ML-r2SCAN+rVV10 with HSE06 band edges gives the Nb (110)–BiOCl (001) interface an Ec − EF at the interface of -0.1 eV.
ML-r2SCAN+rVV10 with HSE06 band edges predicts that Ir(001) on Ga2O3(01−12) (corundum structure) has an Ec − EF at the interface of 1.6 eV.
ML-r2SCAN+rVV10 with HSE06 band edges predicts that TiN(001) on BaF2(110) (fluorite structure) has an Ec − EF at the interface of 1.9 eV.
ML-r2SCAN+rVV10 with HSE06 band edges predicts that the Co (0001)–ThO2 (110) interface has an Ec − EF at the interface of 3.0 eV.